# Properties predicted by machine learning (not simulated directly)

[ML-r2SCAN meta-GGA] Cs2CdSn (space group Cmcm, No. 63): effective mass of electrons = 0.62 m₀
[ML-r2SCAN+U] Mn5CrO6 (space group P42/mmc): effective mass of electrons = 0.47 m₀
[ML-r2SCAN+rVV10] N16H11ClOSe (space group P-1, No. 2): effective mass of electrons = 7.4 m₀
[ML-r2SCAN+U+rVV10] MoSeI3 (space group C2/c, No. 15): effective mass of electrons = 2.47 m₀
[ML-r2SCAN+rVV10] TlSbS2 (space group C2/c, No. 15): effective mass of electrons = 0.40 m₀
[ML-r2SCAN, over all directions] Bi2Te5 (space group C2/c, No. 15): effective mass of electrons = 0.241 m₀
[ML-r2SCAN meta-GGA] BiGdO3 (space group C2/c, No. 15): effective mass of electrons = 0.74 m₀
[ML-r2SCAN meta-GGA] CsNbB2O6 (space group Pmn21, No. 31): effective mass of electrons = 1.18 m₀